Estimates, from a fitted model

# ML-estimated volume per atom [Å³ per atom]; ML-estimated Debye temperature [kelvin]; ML-estimated thermal conductivity [W/(m K)]; ML-estimated formation enthalpy [eV atom⁻¹]
Sr2EuCu3O7 | 12.60 410 3.3 -2.0
SnH$_{8}$O$_{4}$I$_{4}$ | 18.19 162 1.2 -0.8
SiSn$_{2}$ | 28.8 274 13 0.03
Ir2 Nd1 Sn4 [Pnma, No. 62] | 21.7 243 7.0 -0.60
YbMgPt | 20.9 200 26 -0.9
Na2TiH6O6 | 9.41 466 1.8 -1.7
ZnGeMo2As5P | 18.14 382 3.3 -0.28
Rb5Tb3O2 | 42.4 123 1.0 -0.9
Li$_{5}$NO | 9.33 782 4.6 -1.1
Ba$_{6}$Ge$_{5}$O$_{16}$ | 17.09 314 2.3 -2.7
CsSm$_{2}$CuS$_{4}$ | 25.3 250 1.1 -1.9
AgBaF3 | 17.26 224 1.2 -2.9
Tl2Co4Te7O22 | 14.08 312 1.8 -1.2
PrRe$_{6}$Ge$_{6}$ | 16.19 347 6.3 -0.22
Fe$_{0.1}$Mn$_{0.9}$GeO$_{3}$ [Pbca] | 12.18 457 3.7 -2.0
Pr$_{3}$Ge$_{2}$S$_{8}$I | 24.5 252 0.9 -1.5
K$_{2}$MoO$_{3.92}$S$_{0.08}$ | 18.35 256 1.6 -2.2
MgAuFe$_{4}$ | 14.00 321 17 -0.04
Cs2SnP2 | 36.9 148 1.1 -0.52
Li2Cu3Ge4O12 | 11.01 462 4.6 -1.7
AlO$_{3}$ | 9.31 839 12 -2.1
Pr3NbS3O4 | 17.54 345 1.1 -2.9
Pr6Ga9Co15Ge2B6 | 14.62 390 15 -0.49
Li$_{2}$Mg$_{4}$O | 16.29 531 32 -0.8